| crystal | space group | theory | νd |
|---|---|---|---|
| Na3CaOF3 | #221 | ML-r2SCAN shifted to the HSE06 gap | 45.0 |
| PbLa2PtO5 | #127 | ML-r2SCAN shifted to the HSE06 gap | 14.0 |
| Rb3Fe2CoCl9 | #58 | ML-r2SCAN+U+rVV10 shifted to the HSE06 gap | 31.0 |
| C5H11NO5S | #2 | ML-r2SCAN+rVV10 shifted to the HSE06 gap | 69 |
| C3H5N2NaO4Se | #14 | ML-r2SCAN+rVV10 shifted to the HSE06 gap | 42.3 |
| Sr3NiMnO6 | #167 | ML-r2SCAN+U shifted to the HSE06 gap | 22.5 |
| CaKPaS4 | #74 | ML-r2SCAN+rVV10 shifted to the HSE06 gap | 11.4 |
| C6H8ZnN10S2 | #14 | ML-r2SCAN+rVV10 shifted to the HSE06 gap | 30.0 |
| In6MoO12 | #148 | ML-r2SCAN shifted to the HSE06 gap | 17.1 |
| H21Se2S4N9O30 | #11 | ML-r2SCAN+rVV10 shifted to the HSE06 gap | 53.9 |
| NiV2Te2O10 | P-1 | ML-r2SCAN+U shifted to the HSE06 gap | 13.4 |
| C6H16Cu2N2O12 | #2 | ML-r2SCAN+rVV10 shifted to the HSE06 gap | 41.8 |
| CaV2TeO8 | #12 | ML-r2SCAN shifted to the HSE06 gap | 10.7 |
| AcYHf3N6 | #20 | ML-r2SCAN shifted to the HSE06 gap | 12.2 |
| NaKGeOS2 | #12 | ML-r2SCAN+rVV10 shifted to the HSE06 gap | 24.7 |
| CaNb2In3Bi3S6O12 | P21 | ML-r2SCAN shifted to the HSE06 gap | 9.6 |
| RbK3Li12Si4O16 | #87 | ML-r2SCAN shifted to the HSE06 gap | 67 |
| CrHfSbO6 | P-31c | ML-r2SCAN+U shifted to the HSE06 gap | 34.5 |
| Li2BO2F | #59 | ML-r2SCAN shifted to the HSE06 gap | 84 |
| AgCoF4 | I41md | ML-r2SCAN+U shifted to the HSE06 gap | 4.99 |
| NaSO3 | #12 | ML-r2SCAN shifted to the HSE06 gap | 53.9 |
| RbTlCaBr6 | P312 | ML-r2SCAN+rVV10 shifted to the HSE06 gap | 9.7 |
| ZnGaH11C15N8 | #78 | ML-r2SCAN+rVV10 shifted to the HSE06 gap | 38.0 |
| CaSn(PO4)2 | #12 | ML-r2SCAN shifted to the HSE06 gap | 65 |